Surrogate-model predictions

Hf(0001) on an YSi(111) substrate / ML-predicted r2SCAN+rVV10 (remark: this method has passed no lab check, and failed one on pairs that react) / work of separation 2.76 J/m²
B2 TiRe(100)/tetragonal LaOBr(001) junction / ML-predicted r2SCAN+rVV10 (remark: this method failed a lab check: work of separation) / work of separation 0.55 J/m²
β-Mo2N(101)/fcc Pb(100) junction / ML-predicted r2SCAN+rVV10 / work of separation 2.48 J/m²
cubic VN(100)/cubic ScSb(100) junction / ML-predicted r2SCAN+rVV10 / work of separation 1.2 J/m²
hexagonal MgB2(10-11)/β′-TaRu(101) junction / ML-predicted r2SCAN+rVV10 / work of separation 4.56 J/m²
cubic V3Sn(100)/hexagonal WC(11-20) junction / ML-predicted r2SCAN+rVV10 / work of separation 5.4 J/m²
P63/mmc Er(10-11) on Fm-3m ZrC(100) / ML-predicted r2SCAN+rVV10 / work of separation 2.72 J/m²
bcc Na(100)/tetragonal SrS2(112) junction / ML-predicted r2SCAN+rVV10 (remark: this method failed a lab check: work of separation) / work of separation 1.41 J/m²
hexagonal Cd(10-11)/cubic Nb3Sn(100) junction / ML-predicted r2SCAN+rVV10 / work of separation 2.5 J/m²
antifluorite Ir2P(111)/TiSi2(021) (Cmcm) junction / ML-predicted r2SCAN+rVV10 / work of separation 3.63 J/m²
P63/mcm Hf5Ge3(10-11) on Im-3m Nb(110) / ML-predicted r2SCAN+rVV10 / work of separation 3.65 J/m²
hexagonal NbN(10-10)/γ′-Cu3Al(100) junction / ML-predicted r2SCAN+rVV10 / work of separation 2.15 J/m²
trigonal Ta2C(10-10)/tetragonal TeO2(100) junction / ML-predicted r2SCAN+rVV10 (remark: this method failed a lab check: work of separation) / work of separation 4.42 J/m²
CsCl-type HoHg(110)/cubic InP(110) junction / ML-predicted r2SCAN+rVV10 (remark: this method failed a lab check: work of separation) / work of separation 1.73 J/m²
P21/c Ba2Bi2O5(10-1) on Pnma BaBr2(001) / ML-predicted r2SCAN+rVV10 / work of separation 0.49 J/m²
orthorhombic InVO4(011)/tetragonal CdGeAs2(100) junction / ML-predicted r2SCAN+rVV10 / work of separation 1.05 J/m²
cubic NbO(100)/cubic SrZrO3(100) junction / ML-predicted r2SCAN+rVV10 (remark: this method failed a lab check: work of separation) / work of separation 3.12 J/m²
I-4 Ti3Ge(110) on Cmcm ZrSi(010) / ML-predicted r2SCAN+rVV10 / work of separation 2.76 J/m²
orthorhombic NaAlF4(010)/cubic CdS(110) junction / ML-predicted r2SCAN+rVV10 / work of separation 0.26 J/m²
I4/mcm Nb5Si3(101) on Im-3m Li(110) / ML-predicted r2SCAN+rVV10 / work of separation 1.98 J/m²
orthorhombic TiGe2(111)/hexagonal BaAgSb(10-10) junction / ML-predicted r2SCAN+rVV10 (remark: this method failed a lab check: work of separation) / work of separation 1.14 J/m²
I-42m V3S(110) on P63/mmc Be(0001) / ML-predicted r2SCAN+rVV10 / work of separation 2.99 J/m²
cubic LiZn(110)/orthorhombic Gd3NbO7(100) junction / ML-predicted r2SCAN+rVV10 (remark: this method failed a lab check: work of separation) / work of separation 1.54 J/m²
rhombohedral CuAlO2(01-12)/orthorhombic SrHfO3(010) junction / ML-predicted r2SCAN+rVV10 / work of separation 1.77 J/m²